Neural-network predictions for real and hypothetical materials (not simulated directly).

[ML-r2SCAN] HfPdAs (P63mc): predicted band gap = 0.00 eV
[ML-r2SCAN+rVV10] Ac3Si4Zr2 (P21, monoclinic): predicted band gap = 0.00 eV
[ML-r2SCAN+U] MoO5SiV (P3, trigonal) (remark: without LO-TO splitting): top optical phonon = 949 cm⁻¹
[ML-r2SCAN+U+rVV10] Ta5In3Ga2O5 (P4mm), (103) surface: work function = 4.21 eV
[ML-r2SCAN] CdCu2P4Si (P212121, orthorhombic): electronic permittivity by r2SCAN = 14.3
[ML-r2SCAN+rVV10] non-crystalline Si0.65Al0.3Y0.05O0.91N0.61 (remark: a learned potential made the glass): formation energy = -2.25 eV/atom
[ML-HSE06+SOC] In0.125Al0.375Ga0.5P/Cd0.4375Mg0.5625S0.6875Se0.3125, strained to GaAs (001) (remark: this method failed a lab check): electron barrier from the first layer into the second = -0.21 eV
[ML-r2SCAN with HSE06's shift] non-crystalline La2O3–Al2O3–ZrO2–WO3 (48.7 mol% La2O3, 19.3 mol% Al2O3, 20.2 mol% ZrO2, 11.8 mol% WO3) (remark: a learned potential made the glass; this method failed a lab check): predicted Tauc gap = 4.71 eV